At the ML model of the study of adsorption in HSE06+D4 (starting from r2SCAN's structures) level, MgP2 (001) (space group P4_32_12, no. 96) shows a Cl* adsorption energy ΔE_ads (hybrid DFT, HSE06+D4) of -0.88 eV.

At the ML-r2SCAN level, Ga2Re3 (110) (space group P4/mbm, no. 127) shows a r2SCAN-calculated chlorine adsorption energy ΔE_Cl of -1.45 eV.

At the ML-RPBE level, the (331) surface of ScMn (space group Fm-3m) shows an O adsorption energy (RPBE) of -2.91 eV.

According to ML-r2SCAN, CoRh (110) (space group Pm-3m, no. 221) has a r2SCAN-calculated hydrogen adsorption energy ΔE_H of -0.56 eV.

At the ML model of the study of adsorption in HSE06 (starting from r2SCAN+rVV10's structures) level, SnTlY (110) (space group I4_1/amd, no. 141) shows a CO adsorption energy (HSE06) of -0.84 eV.

According to ML-RPBE, the (010) surface of Cd4TeS3 (space group Pmn21) has an O adsorption energy (RPBE) of 2.21 eV.

According to ML-RPBE, IrLa3 (100) (space group Pnma, no. 62) has a N adsorption energy (RPBE) of -2.07 eV.

According to ML-RPBE, the (001) surface of Hf2PEu3 (space group P-4m2) has a DFT-RPBE CO adsorption energy of -1.45 eV.

According to ML-r2SCAN, Pt2SnIn2 (201) (space group P4/mbm, no. 127) has a r2SCAN-calculated chlorine adsorption energy ΔE_Cl of -0.98 eV.

According to ML-r2SCAN, Ge5ScGa3 (10-10) (space group P6_3/mcm, no. 193) has a CO adsorption energy (r2SCAN) of -0.65 eV.

According to an ML model of the study of adsorption in HSE06 (starting from r2SCAN's structures), Ba4Ag7 (001) (space group C2/m, no. 12) has a HSE06-calculated fluorine adsorption energy ΔE_F of -2.41 eV.

According to an ML model of the study of adsorption in HSE06+D4 (starting from r2SCAN+rVV10's structures), MoBa29O32 (021) (space group Cmmm, no. 65) has a H* adsorption energy ΔE_ads (hybrid DFT, HSE06+D4) of -0.50 eV.

According to an ML model of the study of adsorption in HSE06 (starting from r2SCAN's structures), the (210) surface of AsZn2InSe4 (space group I4/mcm) has a HSE06-calculated sulfur adsorption energy ΔE_S of 0.26 eV.

According to an ML model of the study of adsorption in HSE06 (starting from r2SCAN's structures), Ce2NF (0001) (space group R-3m, no. 166) has a HSE06-calculated sulfur adsorption energy ΔE_S of -2.89 eV.

At the ML-BEEF-vdW, on RPBE's structures level, InPdMo4N2 (001) (space group P2/m, no. 10) shows a BEEF-vdW hydrogen adsorption energy E_ads of 0.10 eV.

According to an ML model of the study of adsorption in HSE06 (starting from r2SCAN's structures), the (130) surface of CaNi2O4 (space group Cmcm) has a HSE06-calculated hydrogen adsorption energy ΔE_H of -1.39 eV.

At the ML-BEEF-vdW, on RPBE's structures level, Ru7Ta18Ca2Sr5 (301) (space group I4/mmm, no. 139) shows a BEEF-vdW adsorption energy of CO of -2.35 eV.

According to ML-RPBE, Sn2Pd2Gd (001) (space group P4/nmm, no. 129) has an O adsorption energy (RPBE) of -1.16 eV.

At the ML model of the study of adsorption in HSE06+D4 (starting from r2SCAN's structures) level, ZrScN2 (100) (space group I4_1/amd, no. 141) shows a H* adsorption energy ΔE_ads (hybrid DFT, HSE06+D4) of -0.05 eV.

According to ML-r2SCAN, Ni2La5Ge (100) (space group I4/mcm, no. 140) has a COOH adsorption energy (r2SCAN) of -2.98 eV.

According to an ML model of the study of adsorption in HSE06 (starting from r2SCAN's structures), C9H20Br5N (100) (space group I-4, no. 82) has an OH adsorption energy (HSE06) of 1.18 eV.

At the ML model of the study of adsorption in HSE06+D4 (starting from r2SCAN's structures) level, NpLa2O6 (111) (space group C2/m, no. 12) shows a ΔE_ads(OH) at the HSE06-D4 level of 1.44 eV.

At the ML-r2SCAN level, the (221) surface of Li3Y5 (space group Cmmm) shows a r2SCAN-calculated sulfur adsorption energy ΔE_S of -3.88 eV.

According to ML-RPBE, Pd3YS4 (100) (space group Pm-3n, no. 223) has a DFT-RPBE CO adsorption energy of -0.86 eV.